Surrogate-model predictions

| Crystal | Theory | Work of separation [J/m²] |
|---|---|---|
| Fm-3m ScSe(100) on Pm-3m MgPd(111) | ML-estimated r2SCAN+rVV10 | 1.86 |
| Fddd RuGa2(001) on Fm-3m RbF(100) | ML-estimated r2SCAN+rVV10 | 0.41 |
| P63/mmc Tl(10-11) on Pnma PdGe(111) | ML-estimated r2SCAN+rVV10 | 1.68 |
| BiSe2(10-1)/rhombohedral InSe(0001) junction | ML-estimated r2SCAN+rVV10 | 0.24 |